Surrogate-model predictions

With surrogate r2SCAN+rVV10, we obtain for PbFCl-type BaHCl(101) with a hexagonal SrAgP(10-14) overlayer a work of separation of 0.87 J/m2.